Within an ML model of a dielectric-dependent hybrid + SOC, the PbHfO$_3$/Sr$_{0.5}$Pb$_{0.5}$SnO$_3$ heterojunction, pseudomorphic on KNbO$_3$(001) (remark: this method failed a lab check) is found to have a VBM of the first layer relative to the second layer of 0.2 eV.
the β-(Al$_{0.75}$Ga$_{0.25}$)$_2$O$_3$/β-Al$_{0.75}$In$_{0.25}$GaO$_3$ heterojunction, pseudomorphic on β-Al$_{0.25}$In$_{0.25}$Ga$_{1.5}$O$_3$($\bar{2}$01) was studied in an ML model of a dielectric-dependent hybrid + SOC (remark: this method failed a lab check), where its VBM of the first layer relative to the second layer equals -0.4 eV.
the LaIn$_{0.5}$Y$_{0.5}$O$_3$/SrHfO$_3$ heterojunction, pseudomorphic on KNb$_{0.75}$Sb$_{0.25}$O$_3$(001) was studied in an ML model of a dielectric-dependent hybrid + SOC (remark: this method failed a lab check), where its VBM of the first layer relative to the second layer equals 0.5 eV.
the Ca$_{0.5}$Pb$_{0.5}$HfO$_3$/CaHfO$_3$ heterojunction, pseudomorphic on SrTiO$_3$(001) was studied in an ML model of a dielectric-dependent hybrid + SOC (remark: this method failed a lab check), where its VBM of the first layer relative to the second layer equals 1.5 eV.
β-AlIn0.25Ga0.75O3/β-AlIn0.5Ga0.5O3 on β-Ga2O3(−201) was studied in an ML model of a dielectric-dependent hybrid + SOC (remark: this method failed a lab check), where its VBM of the first layer relative to the second layer equals -0.3 eV.
Within an ML model of a dielectric-dependent hybrid + SOC, the SrZr$_{0.25}$Hf$_{0.75}$O$_3$/Ba$_{0.5}$Sr$_{0.5}$ZrO$_3$ heterojunction, pseudomorphic on LaScO$_3$(001) (remark: this method failed a lab check) is found to have a VBM of the first layer relative to the second layer of 0.0 eV.
Within an ML model of a dielectric-dependent hybrid + SOC, the β-(Al$_{0.375}$Ga$_{0.625}$)$_2$O$_3$/β-Al$_{0.75}$In$_{0.25}$GaO$_3$ heterojunction, pseudomorphic on β-Al$_{0.75}$In$_{0.5}$Ga$_{0.75}$O$_3$(001) (remark: this method failed a lab check) is found to have a VBM of the first layer relative to the second layer of 0.0 eV.
Within an ML model of a dielectric-dependent hybrid + SOC, β-Al0.5Ga1.5O3/β-Al1.5In0.5O3 on β-Al0.25Ga1.75O3(010) (remark: this method failed a lab check) is found to have a VBM of the first layer relative to the second layer of 0.3 eV.
Within an ML model of a dielectric-dependent hybrid + SOC, the CaZr$_{0.75}$Ti$_{0.25}$O$_3$/Sr$_{0.5}$Ca$_{0.5}$Sn$_{0.5}$Ti$_{0.5}$O$_3$ heterojunction, pseudomorphic on AgNbO$_3$(001) (remark: this method failed a lab check) is found to have a VBM of the first layer relative to the second layer of 0.1 eV.
Within an ML model of a dielectric-dependent hybrid + SOC, β-Al0.75Ga1.25O3/β-Al1.25Ga0.75O3 on β-Al1.5Ga0.5O3(010) (remark: this method failed a lab check) is found to have a VBM of the first layer relative to the second layer of 0.1 eV.
Within an ML model of a dielectric-dependent hybrid + SOC, the BaHf$_{0.5}$Ge$_{0.5}$O$_3$/Sr$_{0.5}$Pb$_{0.5}$TiO$_3$ heterojunction, pseudomorphic on SrTiO$_3$(001) (remark: this method failed a lab check) is found to have a VBM of the first layer relative to the second layer of -1.4 eV.
LaAl0.25Y0.75O3/LaAl0.5Ga0.5O3 on Y0.5Bi0.5Sc0.5Lu0.5O3(001) was studied in an ML model of a dielectric-dependent hybrid + SOC (remark: this method failed a lab check), where its VBM of the first layer relative to the second layer equals -0.2 eV.
the β-Al$_{0.75}$In$_{0.5}$Ga$_{0.75}$O$_3$/β-Ga$_2$O$_3$ heterojunction, pseudomorphic on β-Al$_{1.25}$In$_{0.25}$Ga$_{0.5}$O$_3$(010) was studied in an ML model of a dielectric-dependent hybrid + SOC (remark: this method failed a lab check), where its VBM of the first layer relative to the second layer equals 0.1 eV.
the Ca$_{0.5}$Pb$_{0.5}$ZrO$_3$/Ba$_{0.5}$Ca$_{0.5}$Zr$_{0.75}$Ge$_{0.25}$O$_3$ heterojunction, pseudomorphic on KNbO$_3$(001) was studied in an ML model of a dielectric-dependent hybrid + SOC (remark: this method failed a lab check), where its VBM of the first layer relative to the second layer equals 1.5 eV.
PbTiO3/LaAl0.25Sc0.75O3 on SrTiO3(001) was studied in an ML model of a dielectric-dependent hybrid + SOC (remark: this method failed a lab check), where its VBM of the first layer relative to the second layer equals 1.1 eV.
Within an ML model of a dielectric-dependent hybrid + SOC, the AgNb$_{0.75}$Sb$_{0.25}$O$_3$/SrTiO$_3$ heterojunction, pseudomorphic on KTaO$_3$(001) (remark: this method failed a lab check) is found to have a VBM of the first layer relative to the second layer of 0.2 eV.
Within an ML model of a dielectric-dependent hybrid + SOC, the β-Al$_{0.5}$In$_{0.25}$Ga$_{1.25}$O$_3$/β-(Al$_{0.375}$Ga$_{0.625}$)$_2$O$_3$ heterojunction, pseudomorphic on β-Al$_{0.5}$Ga$_{1.5}$O$_3$($\bar{2}$01) (remark: this method failed a lab check) is found to have a VBM of the first layer relative to the second layer of 0.3 eV.
Within an ML model of a dielectric-dependent hybrid + SOC, the interface of BiAl0.5Lu0.5O3 with SrTiO3, coherently strained to (001)-oriented Ba0.5Pb0.5TiO3 (remark: this method failed a lab check) is found to have a VBM of the first layer relative to the second layer of 0.4 eV.
Within an ML model of a dielectric-dependent hybrid + SOC, β-Al1.25In0.25Ga0.5O3/β-Al0.5In0.25Ga1.25O3 on β-AlGaO3(001) (remark: this method failed a lab check) is found to have a VBM of the first layer relative to the second layer of -0.3 eV.
the Ba$_{0.5}$Pb$_{0.5}$ZrO$_3$/Ba$_{0.5}$Sr$_{0.5}$Zr$_{0.75}$Sn$_{0.25}$O$_3$ heterojunction, pseudomorphic on Sr$_{0.5}$Ca$_{0.5}$SnO$_3$(001) was studied in an ML model of a dielectric-dependent hybrid + SOC (remark: this method failed a lab check), where its VBM of the first layer relative to the second layer equals 1.2 eV.
Within an ML model of a dielectric-dependent hybrid + SOC, KTaO3/BiAl0.5Lu0.5O3 on SrTiO3(001) (remark: this method failed a lab check) is found to have a VBM of the first layer relative to the second layer of -0.8 eV.
Within an ML model of a dielectric-dependent hybrid + SOC, the β-(In$_{0.25}$Ga$_{0.75}$)$_2$O$_3$/β-Al$_{0.25}$In$_{0.5}$Ga$_{1.25}$O$_3$ heterojunction, pseudomorphic on β-Ga$_2$O$_3$(001) (remark: this method failed a lab check) is found to have a VBM of the first layer relative to the second layer of -0.1 eV.
Within an ML model of a dielectric-dependent hybrid + SOC, the LaAl$_{0.25}$Sc$_{0.75}$O$_3$/SrHfO$_3$ heterojunction, pseudomorphic on Ba$_{0.5}$Ca$_{0.5}$Sn$_{0.75}$Ti$_{0.25}$O$_3$(001) (remark: this method failed a lab check) is found to have a VBM of the first layer relative to the second layer of 0.6 eV.
the LaSc$_{0.25}$In$_{0.75}$O$_3$/SrHf$_{0.75}$Sn$_{0.25}$O$_3$ heterojunction, pseudomorphic on SrZr$_{0.75}$Ti$_{0.25}$O$_3$(001) was studied in an ML model of a dielectric-dependent hybrid + SOC (remark: this method failed a lab check), where its VBM of the first layer relative to the second layer equals 0.8 eV.
Within an ML model of a dielectric-dependent hybrid + SOC, the β-(Al$_{0.125}$Ga$_{0.875}$)$_2$O$_3$/β-Ga$_2$O$_3$ heterojunction, pseudomorphic on β-AlGaO$_3$(010) (remark: this method failed a lab check) is found to have a VBM of the first layer relative to the second layer of 0.0 eV.
Sr0.5Ca0.5TiO3/SrSnO3 on SrTiO3(001) was studied in an ML model of a dielectric-dependent hybrid + SOC (remark: this method failed a lab check), where its VBM of the first layer relative to the second layer equals 1.0 eV.
Within an ML model of a dielectric-dependent hybrid + SOC, the β-Al$_{1.25}$In$_{0.25}$Ga$_{0.5}$O$_3$/β-(Al$_{0.75}$In$_{0.25}$)$_2$O$_3$ heterojunction, pseudomorphic on β-Al$_{1.25}$Ga$_{0.75}$O$_3$(001) (remark: this method failed a lab check) is found to have a VBM of the first layer relative to the second layer of 0.0 eV.
the Ba$_{0.5}$Ca$_{0.5}$TiO$_3$/KTaO$_3$ heterojunction, pseudomorphic on LaAl$_{0.75}$Lu$_{0.25}$O$_3$(001) was studied in an ML model of a dielectric-dependent hybrid + SOC (remark: this method failed a lab check), where its VBM of the first layer relative to the second layer equals 0.5 eV.
Within an ML model of a dielectric-dependent hybrid + SOC, the BaHf$_{0.5}$Ti$_{0.5}$O$_3$/Ba$_{0.5}$Sr$_{0.5}$Zr$_{0.5}$Sn$_{0.5}$O$_3$ heterojunction, pseudomorphic on CaZr$_{0.75}$Ti$_{0.25}$O$_3$(001) (remark: this method failed a lab check) is found to have a VBM of the first layer relative to the second layer of 0.5 eV.
Within an ML model of a dielectric-dependent hybrid + SOC, the β-Al$_{1.25}$In$_{0.5}$Ga$_{0.25}$O$_3$/β-AlIn$_{0.25}$Ga$_{0.75}$O$_3$ heterojunction, pseudomorphic on β-Ga$_2$O$_3$(001) (remark: this method failed a lab check) is found to have a VBM of the first layer relative to the second layer of 0.0 eV.
Within an ML model of a dielectric-dependent hybrid + SOC, the β-(Al$_{0.625}$Ga$_{0.375}$)$_2$O$_3$/β-Ga$_2$O$_3$ heterojunction, pseudomorphic on β-Ga$_2$O$_3$($\bar{2}$01) (remark: this method failed a lab check) is found to have a VBM of the first layer relative to the second layer of -0.3 eV.
Within an ML model of a dielectric-dependent hybrid + SOC, β-Al0.25Ga1.75O3/β-Ga2O3 on β-Al0.75In0.25GaO3(001) (remark: this method failed a lab check) is found to have a VBM of the first layer relative to the second layer of 0.0 eV.